These calculated values have been blurred a little, so none is exact

Task: estimate the approximate HSE06 result for a vacancy of O next to a vacancy of O in rock-salt MgO.
Answer: E(+3/+2) − E_VBM 2.58 eV

Task: estimate the approximate HSE06 result for substitutional In on the Sn site immediately neighbouring In substituting for Sn in rutile SnO2.
Answer: ε(-1/-2) − E_V 1.33 eV

Q: What does approximate HSE06 give for a nearest-neighbor pair of a H_i interstitial and a vacant Ge site in zinc-blende SiGe (an ordered alloy) (remark: v_Ge–H_i(+1) can rearrange into a lower defect; v_Ge–H_i(0) can rearrange into a lower defect; at or just beyond a band edge in HSE06)?
A: The +1/0 level relative to the VBM is -0.16 eV.

Task: estimate the approximate HSE06 result for the Mg_Al-V_La pair in rhombohedral LaAlO3 (remark: the host may rearrange around Mg_Al–v_La(0)).
Answer: location of ε(0/-3) above the valence band edge 0.92 eV

Task: estimate the approximate HSE06 result for the O vacancy in the first coordination shell of the F_O substitutional defect in hexagonal La2O3.
Answer: transition level for -1/-2 relative to the VBM 4.83 eV

Q: What does approximate HSE06 give for the Au-on-Si substitution with the C_Si substitutional defect as its nearest neighbour in silicon?
A: The transition level above valence band (0/-1) is 0.62 eV.

Task: estimate the approximate HSE06 result for the 1NN complex of the N monovacancy with one Hf atom in place of a host Al atom in wurtzite AlN (P63mc).
Answer: transition level above valence band (-1/-2) 4.45 eV

Q: What does approximate HSE06 give for Al replacing a Ga atom next to a Ga vacancy in β-Ga2O3 (remark: Al_Ga–v_Ga can rearrange into a lower defect)?
A: The ε(0/-1) above the valence band maximum is 1.2 eV.

Q: What does approximate HSE06 give for a vacancy left by a missing N atom as a nearest neighbour of one Al atom in place of a host Si atom in β-Si3N4 (P63/m)?
A: The ε(-1/-2) above the valence band maximum is 4.06 eV.

Q: What does approximate HSE06 give for substitutional Si on the As site and the Cu_Ga substitutional defect side by side in zinc-blende GaAs (remark: Cu_Ga–Si_As can rearrange into a lower defect)?
A: The -1/-2 level, VBM-referenced is 0.76 eV.

Q: What does approximate HSE06 give for C on Si's site next to a vacancy of Si in 4H-SiC (remark: C_Si–v_Si(-4) may not be converged; C_Si–v_Si can rearrange into a lower defect; at or just beyond a band edge in HSE06)?
A: The -3/-4 level relative to the VBM is 3.68 eV.

Task: estimate the approximate HSE06 result for a complex of Si substituting for Hf and the N_i defect at nearest-neighbour separation in monoclinic HfO2 (P21/c).
Answer: location of ε(+5/+3) above the valence band edge 0.08 eV

Task: estimate the approximate HSE06 result for the C_O-C_O pair in monoclinic ZrO2 (P21/c) (remark: C_O–C_O(+8) has rearranged away from the named sites; C_O–C_O(+8) may not be converged; C_O–C_O(+6) may not be converged; a level of C_O–C_O may be missing).
Answer: thermodynamic +8/+6 level above the valence band 1.37 eV

Q: What does approximate HSE06 give for a nearest-neighbor pair of N replacing a Ge atom and Al in place of one Ge atom in germanium?
A: The E(0/-2) − E_VBM is 1.11 eV.

Q: What does approximate HSE06 give for F substituting for O in bixbyite Sc2O3?
A: The energy of the +1/0 transition above the valence band top is 5.56 eV.

Task: estimate the approximate HSE06 result for the Ga-on-Zn substitution as a nearest neighbour of one H atom in an interstitial position in wurtzite ZnO (remark: at or just beyond a band edge in HSE06).
Answer: transition level for +2/0 relative to the VBM 3.25 eV

Task: estimate the approximate HSE06 result for N at a site normally held by O immediately neighbouring the F_O substitutional defect in ZrSiO4 (I41/amd) (remark: F_O–N_O(+5) may not be converged; the host may rearrange around F_O–N_O(+5)).
Answer: energy of the +5/+2 transition above the valence band top 0.9 eV

Q: What does approximate HSE06 give for a single O vacancy and an empty O lattice site side by side in quartz-type GeO2?
A: The E(0/-1) − E_VBM is 4.89 eV.

Task: estimate the approximate HSE06 result for the In_Ga-Mg_Ga pair in wurtzite GaN (remark: a level of In_Ga–Mg_Ga(0) may be missing).
Answer: 0/-1 charge-state transition energy above the VBM -0.13 eV

Task: estimate the approximate HSE06 result for Mg on Si's site next to interstitial F in α-quartz SiO2 (P3221) (remark: Mg_Si–F_i(-1) can rearrange into a lower defect; Mg_Si–F_i can rearrange into a lower defect).
Answer: ε(-1/-2) − E_V 3.39 eV

Q: What does approximate HSE06 give for Mo at a site normally held by In immediately neighbouring the Hf-on-In substitution in c-In2O3 (remark: Hf_In–Mo_In(+4) may not be converged)?
A: The transition level above valence band (+4/+3) is 1.31 eV.

Task: estimate the approximate HSE06 result for substitutional B on the C sublattice paired with Mg substituting for C in C (Fd-3m).
Answer: position of the 0/-1 level above the VBM 2.77 eV

Task: estimate the approximate HSE06 result for the Si_Al-Ti_Al complex in α-Al2O3.
Answer: ε(-3/-4) above the valence band maximum 8.32 eV

Q: What does approximate HSE06 give for a nearest-neighbor pair of a missing S atom and an O_S substitution in 2H-MoS2 (P63/mmc)?
A: The 0/-1 level relative to the VBM is 0.52 eV.